| crystal | space group | theory | result |
|---|---|---|---|
| K<sub>5</sub>Ac<sub>2</sub>Sc<sub>3</sub>Si<sub>3</sub>S<sub>16</sub> | Fmm2, no. 42 | ML-r²SCAN+rVV10 | effective mass of a hole (m*<sub>h</sub>) 2.30 m0 |
| Sr8Cr7O28(SeO4) | P1 | ML-DFT-HSE06 | estimated E<sub>gap</sub> 4.29 eV |